Neural-network predictions (not first-principles results).

formula	symmetry	system	method	remark	result
Cr	Im-3m	dilute Mg solute	ML-r2SCAN meta-GGA	-	heat of solution with respect to the pure elemental solute 1.29 eV
In$_3$TaTi$_4$	I4/mmm, tetragonal	-	ML-r2SCAN meta-GGA	-	bulk modulus 118 GPa
KLiZnTe2	P3m1	-	ML-r2SCAN meta-GGA	without LO-TO splitting	maximum zone-center phonon frequency (no LO-TO splitting) 337 cm⁻¹
AlN/In$_{0.0625}$Al$_{0.1875}$Ga$_{0.75}$N, pseudomorphic on Al$_{0.5}$Ga$_{0.5}$N(0001)	-	-	ML-HSE06 + SOC	this method failed a lab check	valence band offset (AlN relative to In$_{0.0625}$Al$_{0.1875}$Ga$_{0.75}$N) -0.64 eV
Ac$_4$Ge$_3$	I$\bar{4}$3d, cubic	(100) surface	ML-RPBE	-	E$_{ad}$ of C using RPBE 2.54 eV
a-Mg$_{0.67}$Ba$_{0.33}$O$_x$N$_y$ (N/(N+O) = 0.3)	-	-	ML-r2SCAN with HSE06's shift	a learned potential made the glass; this method failed a lab check	predicted optical band gap (Tauc) 2.59 eV
Cu(100) [Fm$\bar{3}$m]/BP(100) [F$\bar{4}$3m] contact, fit 2	-	-	ML-r2SCAN+rVV10 with HSE06 band edges	this method failed a lab check	electron Schottky barrier 1.26 eV
Zn$_{0.875}$Mg$_{0.125}$Se$_{0.9375}$Te$_{0.0625}$/In$_{0.0625}$Al$_{0.9375}$As$_{0.125}$P$_{0.875}$, pseudomorphic on GaAs(001)	-	-	ML-HSE06 + SOC	this method failed a lab check	conduction band offset (In$_{0.0625}$Al$_{0.9375}$As$_{0.125}$P$_{0.875}$ relative to Zn$_{0.875}$Mg$_{0.125}$Se$_{0.9375}$Te$_{0.0625}$) -0.21 eV